Estimates for ideal, clean interfaces

At the estimated r²SCAN+rVV10 level, Pt2Si (112) [I4/mmm] covered by Pt2Ge3 (201) [Pnma] shows a W_sep of 2.4 J/m^2.
According to estimated r²SCAN+rVV10, YGe3 (010) [Cmcm] covered by NbPd3 (001) [I4/mmm] has a W_sep of 4.83 J/m^2.